crystal  space group  theory  elastic shear modulus [GPa]
ScTi4Rh5  P4/mmm  ML-r2SCAN meta-GGA  45